Rough figures, taken from calculations and perturbed at random

According to approximate HSE06, strontium replacing a hafnium atom beside a strontium atom occupying a hafnium site in monoclinic HfO2 has a binding energy of the complex formed via Sr_Hf(-2) + Sr_Hf(-2) → Sr_Hf–Sr_Hf(-4) of -0.43 eV. At the approximate r2SCAN level, F(i), q = -1 in ZnS (zinc-blende) shows a diffusion barrier (in all three dimensions) of 1.53 eV. According to approximate HSE06, a single N vacancy in the first coordination shell of C at a site normally held by B in bulk hexagonal BN (remark: C_B–v_N can rearrange into a lower defect) has a 0/-2 thermodynamic level below the CBM of 1.47 eV. According to approximate HSE06, the P_N-Be_i pair in wurtzite GaN in P63mc has a binding energy (positive if they attract) (P_N(0) + Be_i(+2) → P_N–Be_i(+2)) of 0.12 eV. At the approximate HSE06 level, the Ca_Zr-Ti_Zr complex in monoclinic ZrO2 (remark: the host may rearrange around Ca_Zr–Ti_Zr(+1); a lower state of Ca_Zr–Ti_Zr(+1) may be missing; the host may rearrange around Ca_Zr–Ti_Zr(0)) shows a +1/0 level relative to the VBM of 0.8 eV. At the approximate HSE06 level, a vacant Hf site adjacent to the P-on-Si substitution in HfSiO4 in I41/amd (remark: P_Si–v_Hf can rearrange into a lower defect) shows a charge-neutral pair binding energy of 5.62 eV. At the approximate HSE06 level, the nearest-neighbour configuration of Y occupying one Zr site and substitutional Y on the Zr site in ZrSiO4 in I41/amd shows a binding energy (attraction positive) for Y_Zr(0) + Y_Zr(0) → Y_Zr–Y_Zr(0) of -0.04 eV. According to approximate HSE06, N migration by the vacancy mechanism in WSe2 in P63/mmc (bulk 2H, on Se's site, paired with a vacancy of Se, charge -1) has an activation energy for migration (within the (0 0 1) plane) of 3.21 eV.